{"compound": "NaBiCrMoO₈", "space_group": "I4̄", "method": "ML-DFT-r2SCAN", "hole mass [m_e]": 2.25}
{"compound": "SiMoSe₂S₂", "space_group": "P3m1", "method": "ML-r²SCAN+rVV10", "hole mass [m_e]": 0.98}
{"compound": "CdAuF₅", "space_group": "P1̄", "method": "ML-DFT-r2SCAN", "hole mass [m_e]": 2.87}
{"compound": "Ra₃AlRu₃F₂₁", "space_group": "P1̄", "method": "ML-DFT-r2SCAN", "hole mass [m_e]": 36}
{"compound": "Cs2ScF5", "space_group": "C2/m", "method": "ML-DFT-r2SCAN", "hole mass [m_e]": 24.9}
{"compound": "Pb₁₁H₁₂S₄", "space_group": "P4̄m2", "method": "ML-r²SCAN+rVV10", "hole mass [m_e]": 0.48}
{"compound": "KPb₂AgBr₆", "space_group": "R3", "method": "ML-r²SCAN+rVV10", "hole mass [m_e]": 1.36}
{"compound": "KMgInCl₆", "space_group": "C2", "method": "ML-DFT-r2SCAN", "hole mass [m_e]": 9.7}
{"compound": "K₂Co(H₂P₂O₇)₂·2H₂O", "space_group": "P1̄", "method": "ML-r²SCAN+U", "hole mass [m_e]": 25.4}
{"compound": "K₄Ta₂S₁₁", "space_group": "Pca2₁", "method": "ML-r²SCAN+rVV10", "hole mass [m_e]": 7.6}
{"compound": "Cs₄Zr₆BBr₁₇", "space_group": "P4̄2₁m", "method": "ML-r²SCAN+rVV10", "hole mass [m_e]": 7.2}
{"compound": "SrCo(SeO₄)₂", "space_group": "R3̄", "method": "ML-r²SCAN+U", "hole mass [m_e]": 6.3}